Learned estimates of DFT results for materials that may not exist (not calculations):

Q: What does ML-r2SCAN give for trigonal PbMgTeO₆ (P321)?
A: The mean electron effective mass is 0.30 electron masses.

Task: estimate the ML-r2SCAN result for orthorhombic RbPoF₅ (Pnma).
Answer: mean electron effective mass 1.71 electron masses

Task: estimate the ML-r2SCAN result for monoclinic La₆Tl₇Cu₉Hg₂S₁₉ (P2₁).
Answer: mean electron effective mass 0.67 electron masses

Q: What does ML-r²SCAN+rVV10 give for hexagonal B₃H₁₉C₁₈N₃O (P-6c2)?
A: The mean electron effective mass is 5.0 electron masses.

Q: What does ML-r²SCAN+rVV10 give for monoclinic C₂H₅AgN₂O₅ (glycine silver nitrate) (P2₁/c)?
A: The mean electron effective mass is 3.5 electron masses.

Q: What does ML-r²SCAN+rVV10 give for triclinic C₁₆H₁₂ClFO₂S (P-1)?
A: The mean electron effective mass is 7.4 electron masses.

Task: estimate the ML-r2SCAN result for trigonal SrSn₂Se₃ (P-3m1).
Answer: mean electron effective mass 0.215 electron masses

Task: estimate the ML-r2SCAN result for orthorhombic Cs₂Eu₄Gd₂MgH₁₈ (Cmce).
Answer: mean electron effective mass 1.25 electron masses